# Machine-learning estimates for real and hypothetical materials (not calculations)

A (101) slab of intermetallic Sr5Ca2Bi5 (space group C2/m, monoclinic) was studied in ML-r²SCAN, where its workfunction equals 3.30 eV.

Within ML-r²SCAN with HSE06 band edges, N at the Te position in BaGeTeO6 (space group P-6c2, hexagonal) (remark: further charges may be stable) is found to have an acceptor ionization energy (−1/0) of 2.46 eV.

Within ML-r²SCAN with HSE06 band edges, O vacancy in SbO(AsO4) (space group P4/n) (in the growth that favours it most) (remark: further charges may be stable) is found to have a formation energy with the Fermi level at midgap of 0.59 eV.

CsHo(CO3)2 (space group C2/c, monoclinic) was studied in ML-r²SCAN, where its static dielectric constant equals 7.8.